Surrogate-model predictions

{"formula": "diamond (carbon)", "case": "(Ti_C + Fe_i) complex", "xc": "surrogate HSE06", "remark": "shallow levels aren't counted", "ε(+/0) − Ev [eV]": 3.01}
{"formula": "α-quartz SiO2", "sg": "P3221", "case": "Ag on Si's site next to interstitial H", "xc": "estimated HSE06", "remark": "shallow levels aren't counted", "ε(+/0) − Ev [eV]": 0.73}
{"formula": "rutile titanium(IV) oxide", "sg": "P42/mnm", "case": "(C_O + H_i) complex", "xc": "ML-estimated HSE06", "remark": "shallow levels aren't counted", "ε(7+/5+) − Ev [eV]": 1.98}
{"formula": "argutite (germanium(IV) oxide)", "case": "(Hf_Ge + S_O) complex", "xc": "ML-estimated HSE06", "remark": "shallow levels aren't counted", "ε(2+/0) − Ev [eV]": 1.02}
{"formula": "GaN (gallium mononitride)", "case": "(Vac_Ga + Cu_i) complex", "xc": "estimated HSE06", "remark": "shallow levels aren't counted", "ε(0/-) − Ev [eV]": 1.47}
{"formula": "GaP (gallium monophosphide)", "case": "(Cl_P + Mg_Ga) complex", "xc": "ML-predicted HSE06", "remark": "shallow levels aren't counted", "ε(0/-) − Ev [eV]": 1.92}
{"formula": "MgO", "sg": "Fm-3m", "case": "Na on Mg's site next to interstitial Co", "xc": "surrogate HSE06", "remark": "shallow levels aren't counted", "ε(2+/+) − Ev [eV]": 1.44}
{"formula": "BN", "sg": "F-43m", "case": "As on N's site next to F on N's site", "xc": "ML-estimated HSE06", "remark": "shallow levels aren't counted", "ε(0/2-) − Ev [eV]": 5.42}
{"formula": "hafnon (hafnium(IV) silicate)", "case": "(Fe_Hf + P_Si) complex", "xc": "ML-estimated HSE06", "remark": "shallow levels aren't counted", "ε(2+/+) − Ev [eV]": 0.36}
{"formula": "A-lanthanum sesquioxide", "case": "(Cu_La + O_i) complex", "xc": "ML-predicted HSE06", "remark": "shallow levels aren't counted", "ε(2-/4-) − Ev [eV]": 2.44}
{"formula": "4H-carborundum", "sg": "P63mc", "case": "Nb replacing Si paired with vanadium replacing Si", "xc": "ML-estimated HSE06", "remark": "shallow levels aren't counted", "ε(2+/+) − Ev [eV]": 0.54}
{"formula": "CuAu-I ordered In0.5Ga0.5As", "case": "(Cu_Ga + Mn_Ga) complex, compositionally ordered alloy", "xc": "surrogate HSE06", "remark": "shallow levels aren't counted", "ε(-/2-) − Ev [eV]": 0.29}
{"formula": "cuprite (red copper oxide)", "case": "(N_O + K_i) complex", "xc": "estimated HSE06", "remark": "shallow levels aren't counted", "ε(+/0) − Ev [eV]": 0.11}
{"formula": "HfZrO4", "sg": "Pc", "case": "Ca on Zr's site next to interstitial H, an ordered alloy", "xc": "ML-predicted HSE06", "remark": "shallow levels aren't counted", "ε(-/3-) − Ev [eV]": 4.23}
{"formula": "ZnSe (zinc monoselenide)", "case": "(La_Zn + Cu_i) complex", "xc": "ML-predicted HSE06", "remark": "shallow levels aren't counted", "ε(2+/0) − Ev [eV]": 1.89}
{"formula": "Ge (germanium)", "case": "(S_Ge + Li_i) complex", "xc": "estimated HSE06", "remark": "shallow levels aren't counted", "ε(+/-) − Ev [eV]": 0.73}